Values estimated by a neural network (not simulated directly):

## lanthanum scandate (LaScO<sub>3</sub>) [Pnma, #62], O-site vacancy (V<sub>O</sub>)
ML-HSE06 results
remark: further charges may be stable
(-/0) acceptor level above the valence band: 5.41 eV

## Ca2Hf7O16 [R-3], Al on Hf's site
ML-r2SCAN with HSE06 band edges results
remark: further charges may be stable
(-/0) acceptor level above the valence band: 1.17 eV

## SnZn<sub>2</sub>Se<sub>4</sub> [I-4, #82], Au at the Zn position (Au<sub>Zn</sub>)
ML-HSE06 results
remark: further charges may be stable
(-/0) acceptor level above the valence band: 0.82 eV

## cesium cadmium bromide (CsCdBr<sub>3</sub>) [Pm-3m, #221], Cs-site vacancy (V<sub>Cs</sub>)
ML-DD-RSH-CAM results
remark: further charges may be stable
(-/0) acceptor level above the valence band: 1.01 eV

## SiC [P3m1], B on C's site
ML-r2SCAN with HSE06 band edges results
remark: further charges may be stable
(-/0) acceptor level above the valence band: 0.89 eV

## ordered Zn<sub>0.5</sub>Mg<sub>0.5</sub>CaSiO<sub>4</sub> [P-3, #147], Si-site vacancy (V<sub>Si</sub>)
ML-HSE06 results
remark: further charges may be stable
(-/0) acceptor level above the valence band: 2.71 eV

## NbK<sub>3</sub>S<sub>4</sub> [Pnma, #62], W at the Nb position (W<sub>Nb</sub>)
ML-HSE06 results
remark: further charges may be stable
(-/0) acceptor level above the valence band: 3.14 eV

## chalcopyrite CuBS<sub>2</sub>, Be at the B position (Be<sub>B</sub>)
ML-HSE06 results
remark: further charges may be stable
(-/0) acceptor level above the valence band: 0.09 eV

## BaAs<sub>2</sub>O<sub>6</sub> [C2/c, #15], Sn at the As position (Sn<sub>As</sub>)
ML-HSE06 results
remark: further charges may be stable
(-/0) acceptor level above the valence band: 1.26 eV

## AgHgSeCl [Pmma], Ag on Hg's site
ML-HSE06 results
remark: further charges may be stable
(-/0) acceptor level above the valence band: 0.53 eV

## AgInP2Se6 [P-31c], C on Se's site
ML-r2SCAN+rVV10 with HSE06 band edges results
remark: further charges may be stable
(-/0) acceptor level above the valence band: 0.78 eV

## MgSrAs<sub>3</sub>O<sub>2</sub>N<sub>5</sub> [P2<sub>1</sub>/c, #14], Li at the Sr position (Li<sub>Sr</sub>)
ML-DD-RSH-CAM results
remark: further charges may be stable
(-/0) acceptor level above the valence band: 1.46 eV

## stannite SnCdAg<sub>2</sub>S<sub>4</sub>, W at the Cd position (W<sub>Cd</sub>)
ML-HSE06 results
remark: further charges may be stable
(-/0) acceptor level above the valence band: 1.58 eV

## Ag<sub>2</sub>BaGeSe<sub>4</sub> [I222, #23], As at the Se position (As<sub>Se</sub>)
ML-HSE06 results
remark: further charges may be stable
(-/0) acceptor level above the valence band: 0.06 eV

## Sm3Au3Bi4 [I-43d], Ti on Sm's site
ML-r2SCAN+rVV10 with HSE06 band edges results
remark: further charges may be stable; 4f levels left out
(-/0) acceptor level above the valence band: 0.44 eV

## Zn2C [Fm-3m], Co on Zn's site
ML-HSE06 results
remark: further charges may be stable
(-/0) acceptor level above the valence band: 0.88 eV